# Approximate values from a learned model for materials that may not exist

ML-r²SCAN shifted to the HSE06 gap run on SrGaNbO5 (C2/c) finished: zero-frequency electronic birefringence Δn(0) = 0.050
ML-r²SCAN+rVV10 shifted to the HSE06 gap run on AgC3O2N4Br3 (P-1) finished: zero-frequency electronic birefringence Δn(0) = 0.46
ML-r²SCAN+rVV10 shifted to the HSE06 gap run on C14H14CoN8O2 (P21/c) finished: zero-frequency electronic birefringence Δn(0) = 0.33
ML-r²SCAN+rVV10 shifted to the HSE06 gap run on S15H15F2NO3 (P-1) finished: zero-frequency electronic birefringence Δn(0) = 0.191
ML-r²SCAN+rVV10 shifted to the HSE06 gap run on Ba26ZrH29N3O11 (P21) finished: zero-frequency electronic birefringence Δn(0) = 0.0137
ML-r²SCAN+rVV10 shifted to the HSE06 gap run on V2P4S13 (P-1) finished: zero-frequency electronic birefringence Δn(0) = 0.241
ML-r²SCAN shifted to the HSE06 gap run on KSrZrF7 (P-1) finished: zero-frequency electronic birefringence Δn(0) = 0.0192
ML-r²SCAN+U shifted to the HSE06 gap run on Sr3Y4Cr5O19 (P-1) finished: zero-frequency electronic birefringence Δn(0) = 0.30
ML-r²SCAN shifted to the HSE06 gap + SOC run on YTa7O19 (P-6c2) finished: zero-frequency electronic birefringence Δn(0) = 0.060
ML-r²SCAN+rVV10 shifted to the HSE06 gap run on K4Ba8SbAs3O4 (P1) finished: zero-frequency electronic birefringence Δn(0) = 0.088
ML-r²SCAN shifted to the HSE06 gap run on K2ScInO4 (P-3m1) finished: zero-frequency electronic birefringence Δn(0) = 0.078
ML-r²SCAN shifted to the HSE06 gap run on Sc2ZrTe5 (Pnma) finished: zero-frequency electronic birefringence Δn(0) = 0.260
ML-r²SCAN shifted to the HSE06 gap run on YZr9O20 (P1) finished: zero-frequency electronic birefringence Δn(0) = 0.204
ML-r²SCAN shifted to the HSE06 gap run on SrTbGe2B3TeO14 (P21/c) finished: zero-frequency electronic birefringence Δn(0) = 0.034
ML-r²SCAN shifted to the HSE06 gap + SOC run on NaLiSnF6 (P-31c) finished: zero-frequency electronic birefringence Δn(0) = 0.0140
ML-r²SCAN shifted to the HSE06 gap run on Sc2O(SeO3) (P21/c) finished: zero-frequency electronic birefringence Δn(0) = 0.146